Mn9Al5VAu12 [I4/m] / ML-PBEsol / resistivity at 300 K: 21.6 μΩ cm